Neural-network predictions for real and hypothetical materials (not first-principles results).

Q: What does ML-r²SCAN give for Sr3ThBi2Pd18 [P4/mmm]?
A: The estimated band gap with spin-orbit coupling is 0.0 eV.

Q: What does ML-r2SCAN+rVV10 give for monoclinic Rb2P6PdPt2Au2 [C2/m, monoclinic]?
A: The net moment is 0.00 μB/atom.

Task: estimate the ML-r2SCAN+rVV10 result for orthorhombic intermetallic CaNi2Al [Pmma, orthorhombic].
Answer: interband ε2 (1.5 eV) 20

Task: estimate the ML-r²SCAN result for rhombohedral intermetallic In2Ir2Rh3 [R-3m, rhombohedral].
Answer: daylight through a 10 nm film 19 %

Task: estimate the ML-r2SCAN+U result for monoclinic K2VP2O8 [C2/m, monoclinic].
Answer: lead of parallel spins over the best other order -1 meV per magnetic atom

Q: What does ML-r²SCAN give for hexagonal Mg9NbGa15Sb4Mo [P-6c2, hexagonal]?
A: The interband ε2 (5 eV) is 6.2.

Task: estimate the ML-r²SCAN result for tetragonal intermetallic SrScPt2Zn [I-4m2, tetragonal].
Answer: unscreened plasma energy of free electrons 3.9 eV

Q: What does ML-r2SCAN shifted to the HSE06 gap give for BaPtF6 [R-3]?
A: The Abbe number is 56.